Formula, Space group, System, Method, Surface energy per unit area [J/m^2]
Nb4 O1 Os1 Sn6, No. 8, (001)-oriented surface, ML-r²SCAN, 0.75
Cr4 Ga8 Tm1, No. 139, (001)-oriented surface, ML-r²SCAN, 1.27
Cu1 Ni2 Rh1, No. 123, (111)-oriented surface, ML-r²SCAN, 1.95
Ge9 Li6 Na2 Sn3 Te16, No. 166, (10-11)-oriented surface, ML-r2SCAN+rVV10, 0.41